Surrogate-model predictions

hexagonal MgB<sub>2</sub>(0001)/C15 YRh<sub>2</sub>(111) was studied in ML-estimated r2SCAN+rVV10, where its work of separation equals 5.19 J/m².

body-centered tetragonal In(101)/cubic BaS(100) was studied in ML-estimated r2SCAN+rVV10 (remark: this method failed a lab check: work of separation), where its work of separation equals 0.56 J/m².

Within ML-estimated r2SCAN+rVV10, cubic TaIr<sub>3</sub>(100)/half-Heusler DyNiSb(100) (remark: this method failed a lab check: work of separation) is found to have a work of separation of 3.75 J/m².

Within ML-estimated r2SCAN+rVV10, bcc Cr(110)/β′-TaRu(110) is found to have a work of separation of 4.65 J/m².

a Pb(111)/N-terminated MoN(11−20) stack was studied in ML-estimated r2SCAN+rVV10 (remark: this method has passed no lab check, and failed one on pairs that react), where its work of separation equals 0.76 J/m².

Within ML-estimated r2SCAN+rVV10, orthorhombic Co<sub>2</sub>Si(001)/monoclinic BaBiO<sub>3</sub>(10-1) (remark: this method failed a lab check: work of separation) is found to have a work of separation of 2.78 J/m².

Within ML-estimated r2SCAN+rVV10, rhombohedral RbNdS<sub>2</sub>(10-14)/rhombohedral RbIO<sub>3</sub>(11-20) is found to have a work of separation of 0.5 J/m².

a Sr(001)/B-terminated MoB<sub>2</sub>(0001) stack was studied in ML-estimated r2SCAN+rVV10 (remark: this method has passed no lab check, and failed one on pairs that react), where its work of separation equals 2.63 J/m².

cubic ScPt(111)/hcp Er(0001) was studied in ML-estimated r2SCAN+rVV10, where its work of separation equals 3.27 J/m².

Within ML-estimated r2SCAN+rVV10, P63/mcm Zr5Al3C(0001) on P4/mmm TiAl(001) is found to have a work of separation of 3.79 J/m².

Within ML-estimated r2SCAN+rVV10, a Tl(0001)/La<sub>2</sub>SiO<sub>5</sub>(−101) stack (remark: this method failed a lab check: a work of adhesion's change between two substrates) is found to have a work of separation of 0.48 J/m².

D0a TaNi<sub>3</sub>(001)/orthorhombic AlGaN<sub>2</sub>(010) [wurtzite (10-10)] was studied in ML-estimated r2SCAN+rVV10 (remark: this method failed a lab check: work of separation), where its work of separation equals 2.81 J/m².

Within ML-estimated r2SCAN+rVV10, orthorhombic Cr<sub>3</sub>C<sub>2</sub>(100)/cubic TiNiSn(110) (remark: this method failed a lab check: work of separation) is found to have a work of separation of 3.88 J/m².

a Li(110)/VC(110) stack was studied in ML-estimated r2SCAN+rVV10 (remark: this method has passed no lab check, and failed one on pairs that react), where its work of separation equals 2.92 J/m².

CrB-type TaB(010)/cubic SrF<sub>2</sub>(110) was studied in ML-estimated r2SCAN+rVV10 (remark: this method failed a lab check: work of separation), where its work of separation equals 0.79 J/m².

wurtz-stannite AgCd<sub>2</sub>GaS<sub>4</sub>(100)/cubic PbSe(100) was studied in ML-estimated r2SCAN+rVV10, where its work of separation equals 0.46 J/m².